Crystal & Symmetry & Case & Method & Remark & Result \\
\hline
R-3m Y2C(10-14) on P63/mmc MgMoN2(10-12) & - & - & ML-r2SCAN+rVV10 with HSE06 band edges & this method failed a lab check & electron barrier 1.1 eV \\
Ta(110) on TeO2(101) (paratellurite structure) & - & - & ML-r2SCAN+rVV10 & this method failed a lab check & work of separation 4.8 J/m² \\
CaCdSbF & P4/nmm & (100) surface, from the bulk band edges & ML-HSE & - & ionization energy 3.7 eV \\
tetragonal Nb2Y5 & P4/mbm, No. 127 & - & ML-r²SCAN & - & shear modulus 27 GPa \\
cubic Y2Ce2O7 & Fd-3m, No. 227 & - & ML-HSE & - & predicted band gap 3.6 eV \\
rhombohedral F6Ca7 & R-3m, No. 166 & - & ML-GGA-PBEsol & - & bulk modulus 42 GPa \\
BaCr2(PO4)2 & P-3 & neutral O vacancy, O-rich & ML-r2SCAN+U & - & formation energy 4.6 eV \\
Co(0001) on K-ended KMgF3(001) (cubic perovskite structure) & - & - & ML-r2SCAN+rVV10 with HSE06 band edges & - & electron barrier 5.7 eV \\